Machine-learning estimates, not calculations

Fm-3m BaF2(111) on P-3m1 MgI2(0001)
functional: ML-estimated r2SCAN+rVV10
work of separation: 0.25 J/m²

rhombohedral Ti5Al2C3(0001) deposited on cubic TbHg(100)
functional: ML-estimated r2SCAN+rVV10
work of separation: 3.17 J/m²

cubic LaSn3(111) deposited on TiSi2(010) [Cmcm]
functional: ML-estimated r2SCAN+rVV10
work of separation: 2.15 J/m²

Fm-3m Pt(110) on Pnma SrNbO3(010)
functional: ML-estimated r2SCAN+rVV10
work of separation: 3.06 J/m²

orthorhombic LaRh(001) deposited on orthorhombic Ag3Sn(100)
functional: ML-estimated r2SCAN+rVV10
work of separation: 1.94 J/m²

W(100) [Im-3m] deposited on monoclinic HgCdO2(100)
functional: ML-estimated r2SCAN+rVV10
remark: this method failed a lab check: work of separation
work of separation: 3.48 J/m²

cubic LiCl(100) deposited on tetragonal BaSrTi2O6(110) [perovskite (100)]
functional: ML-estimated r2SCAN+rVV10
work of separation: 0.52 J/m²

tetragonal Co2B(101) deposited on cubic Ta(110)
functional: ML-estimated r2SCAN+rVV10
work of separation: 5.05 J/m²

Im-3m Nb(100) on P42/mnm RuO2(100)
functional: ML-estimated r2SCAN+rVV10
work of separation: 5.51 J/m²

rhombohedral PdCoO2(01-15) deposited on tetragonal Fe2B(001)
functional: ML-estimated r2SCAN+rVV10
work of separation: 3.07 J/m²

orthorhombic Ag2SO4(111) deposited on hexagonal Si3N4(11-20)
functional: ML-estimated r2SCAN+rVV10
work of separation: 1.41 J/m²

rhombohedral MoB2(10-14) deposited on tetragonal K2MgH4(001)
functional: ML-estimated r2SCAN+rVV10
remark: this method failed a lab check: work of separation
work of separation: 0.87 J/m²

orthorhombic PdSi(111) deposited on hexagonal Ti2GaC(0001)
functional: ML-estimated r2SCAN+rVV10
work of separation: 4.49 J/m²

I4/mcm Ta2B(101) on I4mm BaSrTi2O6(100) [perovskite (110)]
functional: ML-estimated r2SCAN+rVV10
remark: this method failed a lab check: work of separation
work of separation: 2.37 J/m²

rhombohedral NaHF2(01-12) deposited on rhombohedral RbTbSe2(10-11)
functional: ML-estimated r2SCAN+rVV10
work of separation: 0.36 J/m²

P63/m AcCl3(10-10) on R-3m RbYS2(11-20)
functional: ML-estimated r2SCAN+rVV10
work of separation: 0.49 J/m²

cubic PtIn2(111) deposited on hexagonal TlInS2(10-12)
functional: ML-estimated r2SCAN+rVV10
remark: this method failed a lab check: work of separation
work of separation: 0.71 J/m²

orthorhombic Pd3B(001) deposited on tetragonal TiH2(101)
functional: ML-estimated r2SCAN+rVV10
work of separation: 2.46 J/m²

RuO2(100) (rutile structure) covered by Cr(110)
functional: ML-estimated r2SCAN+rVV10
remark: this method has passed no lab check, and failed one on pairs that react
work of separation: 4.41 J/m²

Pm-3m YMg(100) on P-3m1 Sb2Te(0001)
functional: ML-estimated r2SCAN+rVV10
work of separation: 2.85 J/m²

P4/mcc TaTe4(100) on F-43m CdTe(100)
functional: ML-estimated r2SCAN+rVV10
remark: this method failed a lab check: work of separation
work of separation: 0.35 J/m²

CeO2(110) (fluorite structure) covered by Rh(001)
functional: ML-estimated r2SCAN+rVV10
remark: this method failed a lab check: a work of adhesion's change between two substrates
work of separation: 1.96 J/m²

Pm-3m RuAl(110) on Pnma LaLuO3(100)
functional: ML-estimated r2SCAN+rVV10
remark: this method failed a lab check: work of separation
work of separation: 1.74 J/m²

tetragonal Ta2B(101) deposited on trigonal MgI2(0001)
functional: ML-estimated r2SCAN+rVV10
remark: this method failed a lab check: work of separation
work of separation: 0.55 J/m²

trigonal GeO2(10-10) deposited on rhombohedral RbLaS2(10-14)
functional: ML-estimated r2SCAN+rVV10
work of separation: 1.16 J/m²

cubic YH2(110) deposited on cubic BN(110)
functional: ML-estimated r2SCAN+rVV10
remark: this method failed a lab check: work of separation
work of separation: 1.92 J/m²

KMgF3(110) (cubic perovskite structure) covered by Pb(111)
functional: ML-estimated r2SCAN+rVV10
remark: this method failed a lab check: a work of adhesion's change between two substrates
work of separation: 0.32 J/m²

Re(0001) on TiO2(100) (rutile structure)
functional: ML-estimated r2SCAN+rVV10
remark: this method failed a lab check: a work of adhesion's change between two substrates
work of separation: 1.37 J/m²

trigonal Ti3O(10-10) deposited on cubic Co(110)
functional: ML-estimated r2SCAN+rVV10
work of separation: 4.94 J/m²

cubic YPt3(111) deposited on cubic Ac(110)
functional: ML-estimated r2SCAN+rVV10
work of separation: 2.84 J/m²

I4/mmm La2BiO2(101) on Fm-3m Ir(100)
functional: ML-estimated r2SCAN+rVV10
work of separation: 2.72 J/m²

cubic AuZn(100) deposited on rhombohedral Bi4Se3(0001)
functional: ML-estimated r2SCAN+rVV10
work of separation: 0.87 J/m²